Estimated by a model fitted to DFT

[ML-estimated r²SCAN+rVV10] Fe(110)/Nb2C(0001) (anti-CdI2 type) (remark: this method has passed no lab check, and failed one on pairs that react): interfacial cleavage energy = 5.06 J/m²
[ML-estimated r²SCAN+rVV10] Amm2 BaTiO3(100) on Fm-3m KBr(100): work of separation (WoS) = 0.47 J/m²